According to ML-DFT-r2SCAN, OsPrReSi2 in #119 has a plasma energy ħω_p of 3.8 eV.
According to ML-DFT-r2SCAN, Ag2AlCaZn in #44 has a formation energy per atom of -0.2 eV atom⁻¹.